These calculated values have been blurred a little, so none is exact

| Crystal | Space group | System | Theory | Remark | Result |
|---|---|---|---|---|---|
| diamond-cubic Si | No. 227 | diffusion of the Ga_Si-v_Si complex, q = 0, unpaired electrons: 1 | approximate r²SCAN | - | migration barrier (in all three dimensions) 1.34 eV |
| rock-salt ZrN | No. 225 | diffusion of the Pd_Zr-v_Zr complex | approximate r²SCAN | - | migration barrier (in all three dimensions) 2.91 eV |
| zinc-blende AlAs | No. 216 | hafnium diffusing interstitially, q = +1, unpaired electrons: 3 | approximate r²SCAN | If the spin changes on the way, to 1 unpaired electrons, the barrier in r2SCAN could be as low as 1.39 eV | migration barrier (in all three dimensions) 1.98 eV |
| θ-Al2O3 | No. 12 | helium diffusing interstitially, q = 0 | approximate HSE | - | migration barrier (along [0 1 0]) 0.79 eV |
| zinc-blende ZnSe | No. 216 | diffusion of the Na_Zn-v_Zn complex, q = -3 | approximate r²SCAN | The guest and the vacancy have formal charges of one sign, so they may repel, and be kept together only by the definition; In r2SCAN a form with the empty site further from the guest, or the host further rearranged, lies up to 0.2 eV below the lowest compact form; The r2SCAN search in 128 sites also met a path whose top is at only about 1.0 eV | migration barrier (in all three dimensions) 1.29 eV |
| GeO2 | P42/mnm | Sn migration by the vacancy mechanism, rutile, on Ge's site, paired with a vacancy of Ge, charge -4 | approximate r²SCAN | - | migration barrier (along [0 0 1]) 3.31 eV |
| wurtzite AlN | No. 186 | germanium diffusing interstitially, q = +4 | approximate r²SCAN | In r2SCAN a form with the displaced host atom further from the guest, or the host further rearranged, lies up to 0.5 eV below the lowest compact form | migration barrier (within the (0 0 1) plane) 2.04 eV |
| rock-salt TiN | No. 225 | oxygen diffusing interstitially | approximate r²SCAN | - | migration barrier (in all three dimensions) 1.39 eV |
| monoclinic ZrO2 | No. 14 | platinum diffusing interstitially, q = +2 | approximate HSE | - | migration barrier (along [1 0 1]) 3.8 eV |
| orthorhombic Si2N2O | No. 36 | diffusion of the As_N-v_N complex, q = +1 | approximate HSE | The program warned of excitonic_instability at the lowest form or on the highest hop, so an electronic state may not be the lowest; At the highest saddle the closed shell isn't the lowest electronic state | migration barrier (along [0 0 1]) 3.9 eV |
| bulk 2H-MoS2 | No. 194 | platinum diffusing interstitially, q = 0 | approximate HSE | r2SCAN's barrier changed by -0.10 eV from the smaller supercell to the larger, so it may not be converged in the cell's size | migration barrier (within the (0 0 1) plane) 1.39 eV |
| cuprite Cu2O | No. 224 | hydrogen diffusing interstitially, q = -1 | approximate r²SCAN | The lowest form's or the saddle's largest moves, in the smaller cell and then in HSE06, add up to over 0.8 Å, so HSE06's value is less sure | migration barrier (in all three dimensions) 0.22 eV |
| bixbyite In2O3 | No. 206 | diffusion of the Be_In-v_In complex, q = -4 | approximate r²SCAN | The guest and the vacancy have formal charges of one sign, so they may repel, and be kept together only by the definition | migration barrier (in all three dimensions) 2.08 eV |
| fcc Au | No. 225 | fluorine diffusing interstitially | approximate r²SCAN | - | migration barrier (in all three dimensions) 0.68 eV |
| zircon-type HfSiO4 | No. 141 | sulfur diffusing interstitially, q = -2 | approximate r²SCAN | In r2SCAN a form with the displaced host atom further from the guest, or the host further rearranged, lies up to 0.7 eV below the lowest compact form | migration barrier (along [0 0 1]) 0.27 eV |
| WS2 | P63/mmc | Se migration by the vacancy mechanism, bulk 2H, on S's site, paired with a vacancy of S, charge 0 | approximate r²SCAN | At the highest saddle the closed shell isn't the lowest electronic state; If the spin changes on the way, to 2 unpaired electrons, the barrier in r2SCAN could be as low as 3.18 eV; If the spin changes on the way, to 2 unpaired electrons, the barrier in HSE06 could be as low as 3.23 eV | migration barrier (within the (0 0 1) plane) 3.41 eV |
| orthorhombic YF3 | No. 62 | boron diffusing interstitially, q = +3 | approximate r²SCAN | - | migration barrier (along [0 1 0]) 0.91 eV |
| zinc-blende GaP | No. 216 | diffusion of the Ti_Ga-v_Ga complex, q = -2 | approximate r²SCAN | - | migration barrier (in all three dimensions) 1.92 eV |
| CaF2 | Fm-3m | Si migration by the vacancy mechanism, fluorite-type, on Ca's site, paired with a vacancy of Ca, charge 0 | approximate r²SCAN | - | migration barrier (in all three dimensions) 2.5 eV |
| WSe2 | P63/mmc | Li migration by the interstitial mechanism, bulk 2H, charge +1 | approximate r²SCAN | - | migration barrier (within the (0 0 1) plane) 0.32 eV |
| 3C-SiC | No. 216 | diffusion of the N_C-v_C complex, q = +1 | approximate r²SCAN | - | migration barrier (in all three dimensions) 4.64 eV |
| zinc-blende ZnS | No. 216 | diffusion of the Na_Zn-v_Zn complex, q = -3 | approximate r²SCAN | The guest and the vacancy have formal charges of one sign, so they may repel, and be kept together only by the definition; In r2SCAN a form with the empty site further from the guest, or the host further rearranged, lies up to 0.3 eV below the lowest compact form; The r2SCAN search in 216 sites also met a path whose top is at only about 0.9 eV | migration barrier (in all three dimensions) 0.94 eV |
| tetragonal SnO | No. 129 | germanium diffusing interstitially, q = 0 | approximate HSE | - | migration barrier (within the (0 0 1) plane) 0.31 eV |
| zinc-blende InP | No. 216 | diffusion of the B_In-v_In complex, q = -3 | approximate r²SCAN | - | migration barrier (in all three dimensions) 2.97 eV |
| ordered zinc-blende Si0.5Ge0.5 | No. 216 | antimony diffusing interstitially, q = +1 | approximate r²SCAN | In r2SCAN a form with the displaced host atom further from the guest, or the host further rearranged, lies up to 0.2 eV below the lowest compact form; In r2SCAN the search met a form with two or more host atoms on other elements' sites, 1.3 eV under the path's top | migration barrier (in all three dimensions) 0.94 eV |
| hexagonal BN | No. 194 | arsenic diffusing interstitially, q = +1, unpaired electrons: 2 | approximate r²SCAN | - | migration barrier (within the (0 0 1) plane) 0.1 eV |